Machine-learning estimates, not calculations

1. Hf₃AlN(001) on CaSO₄(001): ML-r²SCAN+rVV10 (remark: this method failed a lab check: work of separation) work of separation 0.78 J/m²
2. Ni(001) on PtSi(011): ML-r²SCAN+rVV10 (remark: this method has passed no lab check, and failed one on pairs that react) work of separation 3.66 J/m²
3. Fd-3m LaRu2(110) on R-3m B6As(10-11): ML-r²SCAN+rVV10 (remark: this method failed a lab check: work of separation) work of separation 3.87 J/m²
4. Pm-3m NiAl(110) on I23 Bi12GeO20(110): ML-r²SCAN+rVV10 (remark: this method failed a lab check: work of separation) work of separation 1.37 J/m²
5. Fm-3m Co2MnGa(100) on Pnma BaH2(001): ML-r²SCAN+rVV10 (remark: this method failed a lab check: work of separation) work of separation 1.73 J/m²
6. IrO₂(101) on TaRu(110): ML-r²SCAN+rVV10 work of separation 5.06 J/m²
7. Li₃N(101̄0) on Ga₂AsP(100) [zincblende (110)]: ML-r²SCAN+rVV10 work of separation 1.37 J/m²
8. P63/mmc Zr(10-10) on P63/mmc La(0001): ML-r²SCAN+rVV10 work of separation 2.56 J/m²
9. P4132 Nb3Al2C(100) on C2/c BiVO4(010): ML-r²SCAN+rVV10 (remark: this method failed a lab check: work of separation) work of separation 2.41 J/m²
10. cubic ZnS(110) on TiO₂(101) [I4₁/amd]: ML-r²SCAN+rVV10 work of separation 0.96 J/m²
11. LiTl(100) on B(011̄2): ML-r²SCAN+rVV10 (remark: this method failed a lab check: work of separation) work of separation 2.31 J/m²
12. P63/mmc Lu(0001) on P-6m2 WN(10-12): ML-r²SCAN+rVV10 work of separation 3.95 J/m²